Neural-network predictions (not calculations):

When Na6Sr8Mg2NF23 (P-1, #2) is calculated with ML-r2SCAN, the predicted band-gap energy is 2.39 eV.
We ran ML-r2SCAN on CdTa3O6 (R-3, #148) and found that its predicted band-gap energy is 0.00 eV.